Surrogate-model predictions

According to surrogate HSE06, the Ag_Al-Cu_i complex in θ-Al2O3 has a binding energy (positive if they attract) (Ag_Al(-2) + Cu_i(+1) → Ag_Al–Cu_i(-1)) of 1.61 eV.
According to surrogate HSE06, the In_Si-La_C pair in 4H-SiC (space group P63mc) has a defect-pair binding energy for In_Si(-1) + La_C(+2) → In_Si–La_C(+1) of 1.65 eV.
According to ML-predicted r2SCAN, interstitial Te diffusion in HfO2 (space group P21/c) (monoclinic, charge 0) has a migration barrier of 2.09 eV.